MgSe0.1875Te0.8125/Cd0.3125Mg0.6875Te on CdTe(001) / ML-HSE06 + spin-orbit coupling (remark: this method failed a lab check) / electron barrier from the first layer into the second: -0.19 eV
Ga₀.₈₇₅In₀.₁₂₅N/Al₀.₆₈₇₅In₀.₃₁₂₅N heterojunction (substrate: Cd₀.₂₅Zn₀.₇₅O(0001)) / ML-HSE06 + spin-orbit coupling (remark: this method failed a lab check) / electron barrier from the first layer into the second: 0.26 eV
In₀.₂₅Ga₀.₇₅As₀.₅₆₂₅P₀.₄₃₇₅/Al₀.₇₅Ga₀.₂₅As₀.₇₅P₀.₂₅ heterojunction (substrate: GaAs(001)) / ML-HSE06 + spin-orbit coupling (remark: this method failed a lab check) / electron barrier from the first layer into the second: 0.11 eV
GaSb₀.₆₂₅As₀.₃₇₅/Ga₀.₅In₀.₅As heterojunction (substrate: InAs(001)) / ML-HSE06 + spin-orbit coupling (remark: this method failed a lab check) / electron barrier from the first layer into the second: -0.41 eV